PbAm2Br2 (R-3m) by ML-r²SCAN+rVV10 → formation energy E_f calculated with spin–orbit coupling (SOC) -1.39 eV/atom
Al3Cu2PtSc3 (No. 189) by ML-DFT-r2SCAN → formation energy E_f calculated with spin–orbit coupling (SOC) -0.70 eV/atom
MnCrAuNb (No. 216) by ML-DFT-r2SCAN → formation energy E_f calculated with spin–orbit coupling (SOC) -0.01 eV/atom
LaRu2B2C (I4/mmm) by ML-DFT-r2SCAN → formation energy E_f calculated with spin–orbit coupling (SOC) -0.44 eV/atom
Ag3V (No. 107) by ML-DFT-r2SCAN → formation energy E_f calculated with spin–orbit coupling (SOC) 0.10 eV/atom
IrCo7Fe5Ti6Ta2 (No. 2) by ML-DFT-r2SCAN → formation energy E_f calculated with spin–orbit coupling (SOC) -0.29 eV/atom
Ca6LaMg2In3Ni4 (P-31m) by ML-DFT-r2SCAN → formation energy E_f calculated with spin–orbit coupling (SOC) -0.25 eV/atom
Y2TiV18Sb2Pt4 (No. 162) by ML-DFT-r2SCAN → formation energy E_f calculated with spin–orbit coupling (SOC) -0.37 eV/atom
WPd2Co2NbMn2 (No. 201) by ML-DFT-r2SCAN → formation energy E_f calculated with spin–orbit coupling (SOC) -0.08 eV/atom
Y2MgTlO6 (R3) by ML-DFT-r2SCAN → formation energy E_f calculated with spin–orbit coupling (SOC) -2.59 eV/atom
Ho9As3PdSe3S4 (No. 111) by ML-r²SCAN+rVV10 → formation energy E_f calculated with spin–orbit coupling (SOC) -1.98 eV/atom
Pd12Y3Sb (No. 123) by ML-DFT-r2SCAN → formation energy E_f calculated with spin–orbit coupling (SOC) -0.76 eV/atom